# Output of a DFT surrogate for possibly hypothetical materials

ML-r2SCAN gives amorphous Ni51Zr30Co19 (remark: a learned potential made the glass; the modulus is about 15% above a fully relaxed glass's) an elastic modulus of 112 GPa.